Machine-learning estimates, not calculations

compound; symmetry; case; functional; remark; result
zircon-type hafnium silicate; -; migration of the B interstitial, q=+1; ML-predicted hybrid DFT (HSE06); -; migration barrier 1.43 eV
alpha-aluminum oxide; -; Ti on the Al site next to an interstitial Li atom (Ti_Al–Li_i); ML-estimated hybrid DFT (HSE06); -; binding energy (positive if they attract) (between neutral defects) 2.76 eV
HfO2 (hafnia); Pca21; interstitial Co atom next to an interstitial Mn atom (Co_i–Mn_i); ML-estimated hybrid DFT (HSE06); shallow levels aren't counted; transition level below conduction band (-3/-4) 0.27 eV
cubic boron arsenide; -; Na on the B site next to Si on the B site (Na_B–Si_B); surrogate hybrid DFT (HSE06); shallow levels aren't counted; transition level above valence band (+1/0) 0.41 eV
zircon-type ZrSiO4; -; B on the Zr site next to F on the O site (B_Zr–F_O); ML-predicted hybrid DFT (HSE06); -; binding energy (positive if they attract) (B_Zr(+1) + F_O(+1) → B_Zr–F_O(+2)) 0.58 eV
rhombohedral LaAlO3; R-3c; P on O's site next to Sc on Al's site; estimated hybrid DFT (HSE06); -; binding energy (positive if they attract) (P_O(+7) + Sc_Al(0) → P_O–Sc_Al(+7)) 0.34 eV
4H-SiC; P63mc; Bi on Si's site next to Bi on Si's site; ML-predicted hybrid DFT (HSE06); -; binding energy (positive if they attract) (between neutral defects) 0.83 eV
hexagonal lanthana; -; migration of the C_O–v_O pair, q=-2; ML-DFT (r2SCAN); -; migration barrier 2.16 eV
baddeleyite (zirconium dioxide); -; Y on the Zr site next to interstitial Zr (Y_Zr–Zr_i); ML-estimated hybrid DFT (HSE06); -; binding energy (positive if they attract) (Y_Zr(-1) + Zr_i(+4) → Y_Zr–Zr_i(+3)) 1.22 eV
diamond cubic silicon; -; Li substitutional next to an interstitial Cl atom (Li_Si–Cl_i); ML-predicted hybrid DFT (HSE06); -; binding energy (positive if they attract) (Li_Si(-1) + Cl_i(+1) → Li_Si–Cl_i(0)) 1.87 eV
wurtzite aluminum nitride; -; As on the N site next to Nb on the Al site (As_N–Nb_Al); estimated hybrid DFT (HSE06); -; binding energy (positive if they attract) (As_N(0) + Nb_Al(0) → As_N–Nb_Al(0)) 0.72 eV
alpha-quartz silica; -; interstitial Cu atom next to an interstitial F atom (Cu_i–F_i); ML-predicted hybrid DFT (HSE06); shallow levels aren't counted; transition level above valence band (+1/0) 2.53 eV
sinoite (disilicon dinitride oxide); -; Al on the Si site next to Ga on the Si site (Al_Si–Ga_Si); estimated hybrid DFT (HSE06); shallow levels aren't counted; transition level above valence band (0/-1) 0.86 eV
β-silicon nitride; -; As on the Si site next to an interstitial O atom (As_Si–O_i); surrogate hybrid DFT (HSE06); -; binding energy (positive if they attract) (Fermi level at the valence band's top) -0.15 eV
HfZrO4 (HZO); Pc; C on the Zr site next to Ta on the Zr site (C_Zr–Ta_Zr), ordered alloy structure; ML-hybrid DFT (HSE06); -; binding energy (positive if they attract) (C_Zr(-2) + Ta_Zr(+1) → C_Zr–Ta_Zr(-1)) 0.7 eV
wurtzite gallium nitride; P63mc; Ag on the Ga site next to Y on the Ga site (Ag_Ga–Y_Ga); ML-hybrid DFT (HSE06); -; binding energy (positive if they attract) (Fermi level at mid-gap) 0.09 eV
TaN; P-6m2; Cr migration by the vacancy mechanism, WC-type, on N's site, paired with a vacancy of N; ML-DFT (r2SCAN); -; migration barrier 4.74 eV
tetragonal STO; -; migration of the I interstitial, q=+1; estimated hybrid DFT (HSE06); -; migration barrier 1.39 eV
tungstenite (tungsten disulfide); P63/mmc; Li on the W site next to an interstitial Fe atom (Li_W–Fe_i); ML-hybrid DFT (HSE06); -; binding energy (positive if they attract) (between neutral defects) 3.46 eV
AlAs; F-43m; vanadium migration by the interstitial mechanism, zinc-blende, charge 0; ML-hybrid DFT (HSE06); -; migration barrier 1.62 eV
zinc-blende GaP; F-43m; Mo on Ga's site next to Zn on Ga's site; ML-estimated hybrid DFT (HSE06); shallow levels aren't counted; transition level above valence band (0/-1) 1.47 eV
bixbyite In2O3; Ia-3; Ca on In's site next to Nb on In's site; surrogate hybrid DFT (HSE06); -; binding energy (positive if they attract) (Ca_In(-1) + Nb_In(+2) → Ca_In–Nb_In(+1)) 1.01 eV
zinc-blende InP; F-43m; F on P's site next to interstitial H; estimated hybrid DFT (HSE06); -; binding energy (positive if they attract) (Fermi level at the conduction band's bottom) 1.55 eV
C; Fd-3m; F migration by the vacancy mechanism, diamond-cubic, on C's site, paired with a vacancy of C, charge +1; ML-estimated hybrid DFT (HSE06); -; migration barrier 6.21 eV
zinc-blende SiGe; F-43m; As on Si's site next to H on Si's site, an ordered alloy; ML-estimated hybrid DFT (HSE06); -; binding energy (positive if they attract) (As_Si(+1) + H_Si(-3) → As_Si–H_Si(-2)) 0.88 eV
rutile germania; -; migration of the S_O–v_O pair, q=0; ML-hybrid DFT (HSE06); -; migration barrier 3.82 eV
wurtzite beryllium oxide; -; migration of the C_Be–v_Be pair, q=-2; ML-predicted hybrid DFT (HSE06); -; migration barrier 2.51 eV
β-Ga2O3; C2/m; Si on Ga's site next to interstitial F; ML-predicted hybrid DFT (HSE06); shallow levels aren't counted; transition level above valence band (+1/0) 0.94 eV
MgO; Fm-3m; Ge on Mg's site next to Na on Mg's site; surrogate hybrid DFT (HSE06); -; binding energy (positive if they attract) (Fermi level at the conduction band's bottom) -0.72 eV
germanium-I; -; interstitial Li atom next to an interstitial Li atom (Li_i–Li_i); ML-hybrid DFT (HSE06); -; binding energy (positive if they attract) (Li_i(+1) + Li_i(+1) → Li_i–Li_i(+2)) -0.24 eV
InGaZnO4 (IGZO); P2/m; Ca on the Ga site next to La on the Zn site (Ca_Ga–La_Zn), ordered alloy structure; ML-predicted hybrid DFT (HSE06); -; binding energy (positive if they attract) (Ca_Ga(0) + La_Zn(+1) → Ca_Ga–La_Zn(+1)) 0.18 eV
cubic scandia; -; F on the O site next to an interstitial Co atom (F_O–Co_i); ML-estimated hybrid DFT (HSE06); shallow levels aren't counted; transition level above valence band (-1/-2) 5.38 eV